Approximate values from a learned model (not simulated directly).

- a-C:H (59 at.% C and 41 at.% H, 1.538 g/cm3): ML-r²SCAN+rVV10 (remark: a learned potential made the glass) formation energy relative to the pure elements 0.14 eV atom⁻¹
- amorphous Si81Mg13Hf6 oxynitride with 25% N: ML-r²SCAN+rVV10 (remark: a learned potential made the glass) formation energy relative to the pure elements -2.47 eV atom⁻¹